Surrogate-model predictions

Compound  Method  Remark  Result
R-3c AlF3(10-14) on F-43m Li2AgSb(110)  ML-r2SCAN+rVV10  -  ideal work of separation (W_sep) 1 J/m^2
rhombohedral La₂GeI₂(0001) deposited on orthorhombic Sr₂Nb₂O₇(010)  ML-r2SCAN+rVV10  -  ideal work of separation (W_sep) 0.3 J/m^2
cubic ScAs(100) deposited on tetragonal ZrO₂(001)  ML-r2SCAN+rVV10  this method failed a lab check: work of separation  ideal work of separation (W_sep) 1.2 J/m^2
Re(0001) deposited on HfSiO₄(100) (zircon structure)  ML-r2SCAN+rVV10  this method failed a lab check: a work of adhesion's change between two substrates  separation work 1 J/m^2
P-3m1 Sc2C(10-10) on R-3m Ba3As2O8(0001)  ML-r2SCAN+rVV10  this method failed a lab check: work of separation  ideal work of separation (W_sep) 1.2 J/m^2
hexagonal MoC(101̄0) deposited on hexagonal ScTe(101̄1)  ML-r2SCAN+rVV10  -  ideal work of separation (W_sep) 3.1 J/m^2
cubic Ni(110) deposited on cubic Mo(100)  ML-r2SCAN+rVV10  -  ideal work of separation (W_sep) 4.5 J/m^2
orthorhombic CoGe₂(111) deposited on cubic Li₂Te(111)  ML-r2SCAN+rVV10  this method failed a lab check: work of separation  ideal work of separation (W_sep) 0.4 J/m^2
orthorhombic YSi(001) deposited on tetragonal TaO₂(110)  ML-r2SCAN+rVV10  -  ideal work of separation (W_sep) 1.9 J/m^2
rhombohedral As(0001) deposited on tetragonal NbGa₃(001)  ML-r2SCAN+rVV10  -  ideal work of separation (W_sep) 1.2 J/m^2
cubic NbRh₃(100) deposited on cubic ZrRh₃(110)  ML-r2SCAN+rVV10  -  ideal work of separation (W_sep) 4.7 J/m^2
Pd(111) deposited on ZnAl₂O₄(001) (spinel structure)  ML-r2SCAN+rVV10  this method failed a lab check: a work of adhesion's change between two substrates  separation work 1.1 J/m^2
P63/mmc Zr(10-10) on P-3m1 Ho2O2Se(0001)  ML-r2SCAN+rVV10  this method failed a lab check: work of separation  ideal work of separation (W_sep) 2.3 J/m^2
tetragonal CoPt(001) deposited on cubic BaNbO₃(100)  ML-r2SCAN+rVV10  -  ideal work of separation (W_sep) 2.7 J/m^2
cubic OsSi(100) deposited on cubic Ca₃BiN(100)  ML-r2SCAN+rVV10  -  ideal work of separation (W_sep) 2.3 J/m^2
Al(111) deposited on BaF₂(110) (fluorite structure)  ML-r2SCAN+rVV10  this method failed a lab check: a work of adhesion's change between two substrates  separation work 0.4 J/m^2
hexagonal MoSe₂(0001) deposited on orthorhombic BiNbO₄(010)  ML-r2SCAN+rVV10  -  ideal work of separation (W_sep) 0.3 J/m^2
P6/mmm TaB2(0001) on Fm-3m ZrO2(111)  ML-r2SCAN+rVV10  this method failed a lab check: work of separation  ideal work of separation (W_sep) 2 J/m^2
hexagonal Ti₅Si₃(101̄1) deposited on orthorhombic KAuO₂(011)  ML-r2SCAN+rVV10  this method failed a lab check: work of separation  ideal work of separation (W_sep) 4.8 J/m^2
Pm-3m RuAl(110) on P63/mmc LiO(11-20)  ML-r2SCAN+rVV10  this method failed a lab check: work of separation  ideal work of separation (W_sep) 4.8 J/m^2
cubic Ti₂C(110) deposited on rhombohedral NaHF₂(011̄2)  ML-r2SCAN+rVV10  this method failed a lab check: work of separation  ideal work of separation (W_sep) 1.6 J/m^2
Ag(001) deposited on HfO₂(100) (polar orthorhombic hafnia structure)  ML-r2SCAN+rVV10  this method failed a lab check: a work of adhesion's change between two substrates  separation work 0.7 J/m^2
Hf(0001) deposited on WO₃(010) (monoclinic tungsten trioxide structure)  ML-r2SCAN+rVV10  this method failed a lab check: a work of adhesion's change between two substrates  separation work 3.7 J/m^2
cubic Ag(111) deposited on cubic NdHg(111)  ML-r2SCAN+rVV10  -  ideal work of separation (W_sep) 1.8 J/m^2
cubic TbMg(100) deposited on rhombohedral PtCoO₂(0001)  ML-r2SCAN+rVV10  -  ideal work of separation (W_sep) 5.9 J/m^2
hexagonal Re(101̄1) deposited on tetragonal TaP(103)  ML-r2SCAN+rVV10  -  ideal work of separation (W_sep) 4.5 J/m^2
cubic Au(100) deposited on tetragonal XeIF₇(001)  ML-r2SCAN+rVV10  this method failed a lab check: work of separation  ideal work of separation (W_sep) 0.2 J/m^2
Fm-3m PtSn2(110) on Fm-3m NbN(100)  ML-r2SCAN+rVV10  -  ideal work of separation (W_sep) 1.4 J/m^2
trigonal SiO₂(011̄1) deposited on cubic Ag₂O(100)  ML-r2SCAN+rVV10  -  ideal work of separation (W_sep) 1.5 J/m^2
Fd-3m LaRh2(110) on Pm-3m Sr3BiN(110)  ML-r2SCAN+rVV10  this method failed a lab check: work of separation  ideal work of separation (W_sep) 2 J/m^2
monoclinic YTaO₄(010) deposited on cubic SrO(100)  ML-r2SCAN+rVV10  -  ideal work of separation (W_sep) 0.5 J/m^2
cubic Fe₃O₄(110) deposited on cubic Na(110)  ML-r2SCAN+rVV10  -  ideal work of separation (W_sep) 1.5 J/m^2